Estimates, from a fitted model

ML-estimated atomic volume Ω [Å³]:
HoMn12 13.6
Ca3CrO6 14.0
In2H16C6S5N2 12.5
CdH6C6NClO3 11.4
HfAs2 18.5
CaAg5Ba 24
CsF10Gd3 [P63mc] 15.4
NaLaH2Se2O9 13.2
CsY3Cu2SnS9 23
CuSi3H6S3I 18.7
Ga5Si3I 22
Li3V2BiO8 12.4
Cs2Al10H6O19 11.0
Cu2Sb9P3S9I2 27
LiCeS2Se6 25
AgCrH2O8P2Te [Pbca] 12.6
RbPrW2O7 14.3
Fe3H24C6S4N6 9.9
Bi4AlO4 19.3
Sr2PdH6 12.1
SrMnTeO6 13.4
LaTi0.95Ge0.05O3 12.4
Cs2CoBr6 [Fm-3m] 33
TlSn6H2S4Br4N2 [Pnma] 24
Cs2CoSnTe4 40
ReNiH4C4N2O4 12.7
YMn3Ga4O12 [Im-3] 10.0
Fe2S 12.9
O10SSe2Yb2 [P-1] 14.1
LiKWP2O9 13.8
KTi3H 19.3
Fe0.02Mo0.98Se2 20